Estimated by a model fitted to DFT

When Pm-3m NbRh3(110) on P4/mmm MnIr(112) is calculated with ML-r2SCAN+rVV10, the work of separation is 5.7 J/m².
When cubic LaRu2(110) on an orthorhombic ZrSi(010) substrate is calculated with ML-r2SCAN+rVV10, the work of separation is 3.5 J/m².
When antiperovskite Ti3AlN(100) on an orthorhombic SiSe2(010) substrate is calculated with ML-r2SCAN+rVV10 (remark: this method failed a lab check: work of separation), the work of separation is 2.01 J/m².
We ran ML-r2SCAN+rVV10 on cubic V3Sb(100) on a δ-Ni2Si(001) substrate and found that its work of separation is 4.16 J/m².
We ran ML-r2SCAN+rVV10 on hexagonal Ru7B3(0001) on a rhombohedral KSmS2(0001) substrate (remark: this method failed a lab check: work of separation) and found that its work of separation is 0.62 J/m².
When cubic LaMg(110) on a hexagonal PtSn(10-10) substrate is calculated with ML-r2SCAN+rVV10, the work of separation is 2.68 J/m².
When P-3m1 TiTe2(0001) on R-3m RbDyO2(10-11) is calculated with ML-r2SCAN+rVV10 (remark: this method failed a lab check: work of separation), the work of separation is 0.31 J/m².
When the B-terminated ScB2(0001) (aluminium diboride structure)–Tl(0001) interface is calculated with ML-r2SCAN+rVV10 (remark: this method has passed no lab check, and failed one on pairs that react), the work of separation is 1.96 J/m².
When P6/mmm AlB2(0001) on Pnma SrZnO2(001) is calculated with ML-r2SCAN+rVV10 (remark: this method failed a lab check: work of separation), the work of separation is 1.6 J/m².
We ran ML-r2SCAN+rVV10 on P6/mmm YSi2(10-11) on P6/mmm HfB2(0001) and found that its work of separation is 3.86 J/m².
When the TaN-terminated Ta2N(−12−11) (ε-Fe2N structure)–AgMg(110) interface is calculated with ML-r2SCAN+rVV10 (remark: this method has passed no lab check, and failed one on pairs that react), the work of separation is 2.31 J/m².
When fcc Pt(110) on an orthorhombic Cr3C2(100) substrate is calculated with ML-r2SCAN+rVV10, the work of separation is 5.29 J/m².
When cubic DyH2(111) on a pyrite-type RuTe2(110) substrate is calculated with ML-r2SCAN+rVV10 (remark: this method failed a lab check: work of separation), the work of separation is 1.61 J/m².
We ran ML-r2SCAN+rVV10 on cubic FeCo(110) on an orthorhombic CsPbBr3(010) substrate (remark: this method failed a lab check: work of separation) and found that its work of separation is 1.06 J/m².
When ε-Cu15Si4(100) on a cubic CdTe(100) substrate is calculated with ML-r2SCAN+rVV10 (remark: this method failed a lab check: work of separation), the work of separation is 1.05 J/m².
We ran ML-r2SCAN+rVV10 on chalcopyrite MgGeP2(100) on a tetragonal CuAlS2(101) substrate and found that its work of separation is 0.69 J/m².
We ran ML-r2SCAN+rVV10 on α-CdP2(110) on a monoclinic Lu2WO6(100) substrate and found that its work of separation is 1.15 J/m².
We ran ML-r2SCAN+rVV10 on TaN(10-11) (P-62m) on a fcc Cu(100) substrate and found that its work of separation is 2.77 J/m².
When tetragonal Ti2N(110) on an orthorhombic Ba2ZnBi2(010) substrate is calculated with ML-r2SCAN+rVV10 (remark: this method failed a lab check: work of separation), the work of separation is 1.45 J/m².
When fcc Co(100) on a monoclinic ScNbO4(110) substrate is calculated with ML-r2SCAN+rVV10 (remark: this method failed a lab check: work of separation), the work of separation is 1.3 J/m².
We ran ML-r2SCAN+rVV10 on hexagonal Zr5Si3(10-10) on an α-CdP2(100) substrate (remark: this method failed a lab check: work of separation) and found that its work of separation is 2.16 J/m².
When P4/mmm TaRu(101) on P42/m PdS(001) is calculated with ML-r2SCAN+rVV10 (remark: this method failed a lab check: work of separation), the work of separation is 3.37 J/m².
We ran ML-r2SCAN+rVV10 on tetragonal W2B(211) on a CrB-type NiB(110) substrate and found that its work of separation is 4.9 J/m².
We ran ML-r2SCAN+rVV10 on fcc Cu(100) on a cubic ScPt3(100) substrate and found that its work of separation is 3.6 J/m².
When Fm-3m ThN(100) on P63/mmc PdTe(0001) is calculated with ML-r2SCAN+rVV10, the work of separation is 2.8 J/m².
When Zn(0001) on ZrO2(110) (polar orthorhombic hafnia structure) is calculated with ML-r2SCAN+rVV10 (remark: this method failed a lab check: a work of adhesion's change between two substrates), the work of separation is 0.96 J/m².
We ran ML-r2SCAN+rVV10 on the RuSi(110) (caesium chloride structure)–Pb(111) interface (remark: this method has passed no lab check, and failed one on pairs that react) and found that its work of separation is 1.52 J/m².
We ran ML-r2SCAN+rVV10 on bcc Cr(110) on a cubic ThN(100) substrate and found that its work of separation is 2.18 J/m².
We ran ML-r2SCAN+rVV10 on tetragonal PdHg(101) on a tetragonal Nb3Si2(111) substrate and found that its work of separation is 2.92 J/m².
When orthorhombic FeAl3Si2(001) on a rock-salt HgPo(110) substrate is calculated with ML-r2SCAN+rVV10, the work of separation is 1.95 J/m².
When cubic RuAl(100) on a B2 HoMg(110) substrate is calculated with ML-r2SCAN+rVV10, the work of separation is 4.3 J/m².
We ran ML-r2SCAN+rVV10 on Pm-3m TbZn(100) on Pmc21 AlInN2(100) [wurtzite (11-20)] (remark: this method failed a lab check: work of separation) and found that its work of separation is 3.08 J/m².